Estimated by a model fitted to DFT

We ran estimated r2SCAN+rVV10 on a RuO2(100)/SmRh(100) junction and found that its interfacial work of separation is 4.54 J m⁻².

When P4/mmm MnIr(101) on P63mc BeO(0001)A is calculated with estimated r2SCAN+rVV10 (remark: this method failed a lab check: work of separation), the interfacial work of separation is 2.24 J m⁻².